ML estimates for known or invented materials.

orthorhombic Rb4AuBr3 [Cmmm] was studied in ML-r²SCAN+rVV10, where its hole density of states mass equals 6.4 m_e.
Within ML-r²SCAN+rVV10, orthorhombic In2TlAsBr6 [Imm2] is found to have a hole density of states mass of 2.28 m_e.
Within ML-r²SCAN+rVV10, monoclinic Cs4Ca4Ge3Te2Se9 [C2/m] is found to have a hole density of states mass of 4.2 m_e.
Within ML-DFT (r2SCAN), trigonal PbInIO6 [P312] is found to have a hole density of states mass of 1.05 m_e.
Within ML-HSE06 + spin-orbit coupling, monoclinic Ba3In2Se6 [C2/c] is found to have a hole density of states mass of 1.46 m_e.
Within ML-r²SCAN+U+rVV10, monoclinic TlInOCl4 [C2/m] is found to have a hole density of states mass of 6.0 m_e.
trigonal TlInMnBr6 [P312] was studied in ML-r²SCAN+U+rVV10, where its hole density of states mass equals 1.80 m_e.
monoclinic MoO2(ZrO3) [Cc] was studied in ML-DFT (r2SCAN), where its hole density of states mass equals 5.8 m_e.
triclinic BaLi3Ca2Mg3F18 [P-1] was studied in ML-r²SCAN+U, where its hole density of states mass equals 10.0 m_e.
tetragonal Ag3ZnCl5 [I4/mcm] was studied in ML-r²SCAN+U+rVV10, where its hole density of states mass equals 4.6 m_e.
trigonal BeWSiO6 [P-31c] was studied in ML-DFT (r2SCAN), where its hole density of states mass equals 4.3 m_e.
rhombohedral PbPo(BO3)2 [R-3] was studied in ML-DFT (r2SCAN), where its hole density of states mass equals 3.13 m_e.
Within ML-r²SCAN+rVV10, Rb2Na2CdSb2 [R-3m] is found to have a hole density of states mass of 3.88 m_e.
monoclinic Na3Sb3PH6O13F3 [P2_1/c] was studied in ML-r²SCAN+rVV10, where its hole density of states mass equals 12.2 m_e.
Within ML-DFT (r2SCAN), K2CuZnF8 [P-1] is found to have a hole density of states mass of 11.1 m_e.
Within ML-r²SCAN+rVV10, Na2MgSiTe4 [I-4] is found to have a hole density of states mass of 0.95 m_e.
Within ML-r²SCAN+rVV10, monoclinic SrInI2 [C2/m] is found to have a hole density of states mass of 1.87 m_e.
Within ML-DFT (r2SCAN), tetragonal ScIn(AsO4)2 [I-4m2] is found to have a hole density of states mass of 5.1 m_e.
triclinic V2Ge2N3O4F7 [P1] was studied in ML-r²SCAN+rVV10, where its hole density of states mass equals 16.2 m_e.
orthorhombic Ge6H5N3O2 [P2_12_12_1] was studied in ML-r²SCAN+rVV10, where its hole density of states mass equals 3.70 m_e.
Within ML-r²SCAN+U, monoclinic MnP4O12 [P2_1] is found to have a hole density of states mass of 9.9 m_e.
triclinic Ba(BH3)2S2 [P-1] was studied in ML-r²SCAN+rVV10, where its hole density of states mass equals 3.85 m_e.
Within ML-r²SCAN+rVV10, LaHfO2(AsO4) [P21/c] is found to have a hole density of states mass of 7.2 m_e.
monoclinic KSb2O4(PO4) [C2/c] was studied in ML-DFT (r2SCAN), where its hole density of states mass equals 11.4 m_e.